Estimates, from a fitted model

For each compound: ML-estimated tensile modulus [gigapascals]; ML-estimated compression modulus [GPa]; ML-estimated nanoindentation hardness [GPa]; ML-estimated shear modulus [GPa]; ML-estimated enthalpy of formation ΔH_f [eV/atom]
Ti(Mn3Si2)2: 267, 163, 13.1, 107, -0.47
Er0.667Yb0.667Lu0.667Si1.99Zn0.01O7: 193, 154, 10.7, 69, -3.54
S8Ni5 (I-43m): 125, 95, 4.92, 48.2, -0.43
Cr0.95Fe0.05: 282, 170, 6.7, 115, 0.08
Co2FeBr8: 21.6, 14.7, 1.27, 8.3, -0.66
Co0.63Pd0.37: 195, 186, 2.02, 72, -0.03
TiHf4CSb4: 159, 113, 5.4, 64, -0.77
Ti3Al1.1C0.72O1.08: 265, 171, 5.1, 109, -1.48
Ti6InSiP4 (P6_3/mmc): 213, 138, 5.2, 84, -1.08
Sr3Mn4Li3N4: 100, 66, 4.68, 41.6, -0.60
Ni6AlGeC4: 169, 183, 7.5, 64, -0.04
CeZn2Si2: 128, 87, 5.1, 50, -0.50
Ti0.7V0.3C: 476, 254, 32.3, 200, -0.85
Ta4TiC5: 524, 327, 27.2, 224, -0.82
Cs12Sb4PbO14: 27.1, 23.6, 1.58, 10.3, -1.71
Rb4S13: 18.1, 12.5, 0.83, 7.1, -0.61
Nb0.96Ge0.04: 102, 183, 2.44, 38.8, -0.07
Hf0.4Zr0.6C0.967 (Fm-3m): 415, 228, 25.1, 177, -1.10
Sm2Fe15Ir2: 164, 132, 6.5, 62, -0.08
Ti0.1Ta0.9C: 523, 337, 30.2, 224, -0.76
CoB2 (Pmmn): 343, 253, 17.0, 136, -0.19
Hf2.89Ni2Sn0.11: 162, 144, 9.0, 59, -0.46
Ca0.1Pr2.9Ni1.56Sn7: 90, 72, 3.06, 34.7, -0.69
TaGeCo: 280, 207, 9.4, 109, -0.45